{"compound": "crystalline Os/a-SiO2 gate stack", "method": "ML-DFT-r2SCAN", "remark": "a learned potential made the glass", "W_sep (unrelaxed) [J m⁻²]": 0.63}